Surrogate-model predictions

When L12 NbIr$_{3}$ (111) on hexagonal potassium arsenide (0001) is calculated with ML-r2SCAN+rVV10 (remark: this method failed a lab check: work of separation), the work per unit area to separate the interface into two free surfaces is 1.35 J m-2.

We ran ML-r2SCAN+rVV10 on cubic MgSe$_{2}$ (110) on post-perovskite CaPtO$_{3}$ (011) and found that its work per unit area to separate the interface into two free surfaces is 1.48 J m-2.

When cubic Mo$_{3}$Ga (100) on titanium disilicide (010) (Cmcm) is calculated with ML-r2SCAN+rVV10, the work per unit area to separate the interface into two free surfaces is 4.77 J m-2.

We ran ML-r2SCAN+rVV10 on I4/mcm Hf2Ge(101) on P63/mmc Tb(0001) and found that its work per unit area to separate the interface into two free surfaces is 3.01 J m-2.

When cubic lanthanum monosulfide (100) on hexagonal PtSn (10$\bar{1}$1) is calculated with ML-r2SCAN+rVV10, the work per unit area to separate the interface into two free surfaces is 2.06 J m-2.

When P21/c Ba2TiO4(010) on I41/amd TbVO4(110) is calculated with ML-r2SCAN+rVV10, the work per unit area to separate the interface into two free surfaces is 1.07 J m-2.

We ran ML-r2SCAN+rVV10 on Fd-3m MgCu2(111) on P-31c Ti3O(0001) and found that its work per unit area to separate the interface into two free surfaces is 4.08 J m-2.

We ran ML-r2SCAN+rVV10 on P4/mmm NbRu(110) on I4/mmm Rb2CaH4(001) (remark: this method failed a lab check: work of separation) and found that its work per unit area to separate the interface into two free surfaces is 1.01 J m-2.

When Im-3m Cr(100) on I-4 Ni3P(110) is calculated with ML-r2SCAN+rVV10, the work per unit area to separate the interface into two free surfaces is 3.77 J m-2.

When cubic BaMoO$_{3}$ (110) on MAX-phase Zr$_{2}$InN (0001) is calculated with ML-r2SCAN+rVV10, the work per unit area to separate the interface into two free surfaces is 3 J m-2.

We ran ML-r2SCAN+rVV10 on bcc radium (110) on monoclinic Ta$_{6}$S (001) and found that its work per unit area to separate the interface into two free surfaces is 1.67 J m-2.

We ran ML-r2SCAN+rVV10 on orthorhombic Cs$_{2}$P$_{3}$ (001) on trigonal titanium disulfide (0001) and found that its work per unit area to separate the interface into two free surfaces is 0.4 J m-2.

We ran ML-r2SCAN+rVV10 on tetragonal strontium orthotitanate (001) on rhombohedral sodium lutetium sulfide (10$\bar{1}$4) and found that its work per unit area to separate the interface into two free surfaces is 1.47 J m-2.

When I4122 CdAs2(100) on R-3m KDyS2(0001) is calculated with ML-r2SCAN+rVV10, the work per unit area to separate the interface into two free surfaces is 0.59 J m-2.

We ran ML-r2SCAN+rVV10 on hexagonal ruthenium (10$\bar{1}$1) on α-Th (100) and found that its work per unit area to separate the interface into two free surfaces is 4.18 J m-2.

When cubic LaRu$_{2}$ (110) on orthorhombic Gd$_{3}$NbO$_{7}$ (100) is calculated with ML-r2SCAN+rVV10 (remark: this method failed a lab check: work of separation), the work per unit area to separate the interface into two free surfaces is 2.33 J m-2.

We ran ML-r2SCAN+rVV10 on hexagonal Ru$_{7}$B$_{3}$ (11$\bar{2}$0) on orthorhombic Ru$_{2}$Si (010) and found that its work per unit area to separate the interface into two free surfaces is 4.86 J m-2.

We ran ML-r2SCAN+rVV10 on rutile iridium oxide (110) on trigonal Sb$_{2}$Te (0001) and found that its work per unit area to separate the interface into two free surfaces is 1.29 J m-2.

We ran ML-r2SCAN+rVV10 on tetragonal yttrium disilicide (103) on orthorhombic zirconium digermanide (010) and found that its work per unit area to separate the interface into two free surfaces is 2.44 J m-2.

When body-centered tetragonal indium (110) on orthorhombic potassium niobate (010) is calculated with ML-r2SCAN+rVV10 (remark: this method failed a lab check: work of separation), the work per unit area to separate the interface into two free surfaces is 0.56 J m-2.

When L10 platinum manganese (101) on tetragonal calcium hydride iodide (001) is calculated with ML-r2SCAN+rVV10 (remark: this method failed a lab check: work of separation), the work per unit area to separate the interface into two free surfaces is 0.35 J m-2.

We ran ML-r2SCAN+rVV10 on wurtzite-structured aluminum nitride (10$\bar{1}$0) with a nickel (001) overlayer (remark: this method failed its lab check) and found that its reversible work per unit area to separate the interface into two free surfaces is 2.78 J m-2.

When cubic cobalt disilicide (110) on pyrochlore bismuth iridate (110) is calculated with ML-r2SCAN+rVV10, the work per unit area to separate the interface into two free surfaces is 3.01 J m-2.

We ran ML-r2SCAN+rVV10 on tetragonal dicobalt boride (101) on monoclinic niobium pentoxide (001) (remark: this method failed a lab check: work of separation) and found that its work per unit area to separate the interface into two free surfaces is 1.36 J m-2.

When CsCl-type thorium monotelluride (110) on bcc niobium (110) is calculated with ML-r2SCAN+rVV10, the work per unit area to separate the interface into two free surfaces is 2.61 J m-2.

When olivine-structured beryllium aluminate (101) with an AgMg (110) overlayer is calculated with ML-r2SCAN+rVV10 (remark: this method failed a lab check: a work of adhesion's change between two substrates), the reversible work per unit area to separate the interface into two free surfaces is 1.39 J m-2.

When CuAu(101) on NaCl(001) (rock salt structure) is calculated with ML-r2SCAN+rVV10 (remark: this method failed a lab check: a work of adhesion's change between two substrates), the reversible work per unit area to separate the interface into two free surfaces is 0.44 J m-2.

We ran ML-r2SCAN+rVV10 on Pm-3m VTc(100) on Pm-3m SrHg(100) and found that its work per unit area to separate the interface into two free surfaces is 2.38 J m-2.

We ran ML-r2SCAN+rVV10 on Fm-3m Ag(111) on Pm-3m HoRh(111) and found that its work per unit area to separate the interface into two free surfaces is 2.45 J m-2.

We ran ML-r2SCAN+rVV10 on L12 VIr$_{3}$ (110) on cubic potassium chloride (110) (remark: this method failed a lab check: work of separation) and found that its work per unit area to separate the interface into two free surfaces is 0.66 J m-2.

When monoclinic molybdenum dioxide (10$\bar{1}$) on tetragonal Y$_{2}$BiO$_{2}$ (101) is calculated with ML-r2SCAN+rVV10, the work per unit area to separate the interface into two free surfaces is 1.57 J m-2.

We ran ML-r2SCAN+rVV10 on cubic cobalt disilicide (111) on cubic YPt$_{3}$ (111) and found that its work per unit area to separate the interface into two free surfaces is 3.36 J m-2.